| Compound | Space group | Method | Minimum plasma frequency [eV] |
|---|---|---|---|
| orthorhombic In6Pt9Y3Zr | Amm2 | ML-r²SCAN | 1.92 |
| CaNd2Y4 | R-3m | ML-r²SCAN | 1.16 |
| tetragonal CoCr4V5 | P4/mmm | ML-r²SCAN | 3.53 |
| monoclinic AlNi2P | P21/c | ML-r²SCAN | 3.30 |
| BaAgGa2 | R-3m | ML-r²SCAN | 2.68 |
| Ta3Mn4NbNi4Te12 | P21/m | ML-r²SCAN | 0.26 |
| La2PAs | P63/mmc | ML-r²SCAN | 0.42 |
| monoclinic Fe8Se3Ta | Cm | ML-r²SCAN | 0.99 |
| hexagonal Ag9Ga2Mg2Sn3 | P-62c | ML-r²SCAN | 4.62 |
| BaRe2Os2B4 | P-3 | ML-r²SCAN | 1.86 |
| hexagonal Pb3Sc5 | P63/mcm | ML-r²SCAN | 1.40 |
| tetragonal CrIrNi2 | I-4m2 | ML-r²SCAN | 3.84 |
| orthorhombic C3CoLa3 | Pbam | ML-r²SCAN | 1.41 |
| monoclinic Ga5Hf4In3Nb2Pd4 | Pm | ML-r²SCAN | 1.21 |
| tetragonal GePt4Sr2Zn3 | P-4m2 | ML-r²SCAN | 2.93 |
| monoclinic Au2PdV3 | C2/m | ML-r²SCAN | 2.30 |